formula; space group; system; functional; remark; result
Ti2Pd on a Si (111) substrate; -; -; ML-r2SCAN; -; interface energy -0.1 J/m²
In-doped Rh at 650 K; -; -; ML-r2SCAN; -; free energy of segregation to grain boundaries -0.5 eV
amorphous As47Se13Te40; -; -; ML-r2SCAN+D3; a learned potential made the glass; predicted gap without tail states 1.1 eV
Tl3Co on a-Al2O3; -; -; ML-r2SCAN; a learned potential made the glass; unrelaxed work of separation 0.3 J/m²
V2Co4AgBPd2Pt2; I-4m2; -; ML-r2SCAN; -; predicted band gap 0.0 eV
CoAl (110)/antifluorite-structured Li2O (110); -; -; ML-r2SCAN+rVV10 with HSE06 band edges; -; electron barrier 3.4 eV
B4O10Sc2Zn; R3; -; ML-r2SCAN and HSE06; -; electronic permittivity 3.3
In2Pd7Ru2Te4Zn2; F-43m; (1 1 0) surface plane; ML-r2SCAN; -; work function 4.6 eV
amorphous 52.8SiO2–22.7P2O5–24.5MgO (mol%); -; -; ML-r2SCAN+rVV10; a learned potential made the glass; formation energy -2.8 eV/atom
amorphous Al92Fe8 oxide; -; -; ML-r2SCAN+rVV10; a learned potential made the glass; formation energy -3.1 eV/atom
GeMn3S8; Cmmm; -; ML-HSE06; -; predicted band gap 0.3 eV
BaCeCuS3; Cmcm; (010) surface; ML-r2SCAN; -; surface energy 0.6 J/m²
GaSb (gallium antimonide); F-43m; native Sb interstitial; ML-r2SCAN+rVV10 with HSE06 band edges; further charges may be stable; transition level above valence band (0/-1) 0.6 eV
cubic Mo (110)/tetragonal Ba2SnO4 (001) junction; -; -; ML-r2SCAN+rVV10; this method failed a lab check; work of separation 1.0 J/m²
NaTe2Tl3; C2/m; -; ML-r2SCAN+rVV10; -; mean electron effective mass 0.4 electron masses
LaO6TaTi; P312; -; ML-r2SCAN; -; electronic permittivity by r2SCAN 4.6
CuO2Y; Pmmn; (0 0 1) surface plane; ML-r2SCAN; -; ionization potential 4.9 eV
LaSi2 on AlN(000-1); -; -; ML-r2SCAN with HSE06 band edges; this method failed a lab check; electron barrier 2.6 eV
B3CKMgO8; C222_1; at 300 K; ML-r2SCAN; -; isotopically pure lattice thermal conductivity 1.7 W/(m K)
Ba2Li9Ga18Ag6Au3O40; P21/c; -; ML-r2SCANh; -; predicted band gap 2.2 eV
TaB2 on a Si (110) substrate; -; -; ML-r2SCAN; -; interface energy 1.1 J/m²
Cd7HgS8; F-43m; -; ML-r2SCAN; -; electronic permittivity by r2SCAN 5.9
MgNiSc3; Cmcm; -; ML-r2SCAN; -; shear modulus 31 GPa
rhombohedral Sb2TeSe2 (0001)/tetragonal CuGaS2 (101) interface; -; -; ML-r2SCAN+rVV10 with HSE06 band edges; -; valence offset (film less substrate) 0.2 eV
Li2Cr2O7 (lithium dichromate); I2_13; -; ML-r2SCAN+rVV10; -; shear modulus 19 GPa
CrLa2O6; I4_1/acd; -; ML-r2SCAN; -; mean linear thermal expansion at 300 K 11 ppm/K
Mg3O6W; R-3; Cu in an interstitial position; ML-HSE06; further charges may be stable; transition level above valence band (0/-1) 4.5 eV
bilayer YSe3; -; -; ML-r2SCAN+rVV10; this method failed a lab check; work of separation 0.37 J/m²
Ca3Pb on a-SiO2; -; -; ML-r2SCAN; a learned potential made the glass; unrelaxed work of separation 2.6 J/m²
Pmn21 Ag3PS4(110) on R-3m Ge4As2Te7(0001); -; -; ML-r2SCAN+rVV10; this method failed a lab check; work of separation 0.4 J/m²
CuHg2O4; P2_1; (0 1 0) surface plane; ML-r2SCAN; -; adsorption energy of NH3 by r2SCAN -1.2 eV
ZrS2 monolayer/TiSe2 interface; -; -; ML-r2SCAN+rVV10; -; unrelaxed work of separation 0.3 J/m²